Calculated results with some random noise added

monoclinic hafnium oxide [P21/c, No. 14], Ti_Hf-O_i pair; approximate HSE06; association energy for neutral defects (> 0 is attractive): 0.42 eV
4H-silicon carbide [P63mc, No. 186], B_C-P_Si pair; approximate HSE06; association energy for neutral defects (> 0 is attractive): 3.73 eV